Surrogate-model predictions

| formula | method | work of separation per unit area [J/m²] |
|---|---|---|
| cubic SiGe(110)/cubic SrS(100) interface | ML-predicted r2SCAN+rVV10 | 0.5 |